These notes report only estimates from a machine-learned model of what the named methods would give, not calculations or measurements. Some random noise has been added.

If you need the pairing energy (energy cost of separating the pair) for neutral pair from neutral constituents for H replacing Se neighboring Pt in an interstitial position in 2H-tungsten diselenide, estimated HSE06 gives 2.4 eV.
The estimated HSE06 result for the binding energy (positive if they attract) (between neutral defects) of a Ba–Nb defect pair (Ba_Al–Nb_i) in corundum (aluminum oxide) is 6.5 eV.
For a pair made of a substitutional yttrium impurity at the indium site and a fluorine interstitial in ZB InP, estimated HSE06 gives the binding energy Eb (positive if bound) for neutral defects as 1.4 eV.
Based on estimated HSE06, the binding energy (energy released when two neutral defects form a neutral pair) for an extra tantalum atom on the monolayer in the first coordination shell of an added chromium atom on top of the layer in 1L-MoSe2 is estimated at about 1.9 eV.
Estimated HSE06 predicts the association energy for neutral defects (positive if bound) for a S-on-O substitution adjacent to Au at an interstitial site in tetragonal strontium titanium trioxide (No. 140) to be about 0.56 eV.
In estimated HSE06, the binding energy for neutral pair from neutral constituents (positive if bound) associated with interstitial Cr next to interstitial O in HfO2 (Pca21) is 4.1 eV.
For Bi on O's site next to Y on La's site in hexagonal La2O3 (P-3m1), the binding energy (positive if they attract) (between neutral defects) at the estimated HSE06 level of theory is 0.61 eV.
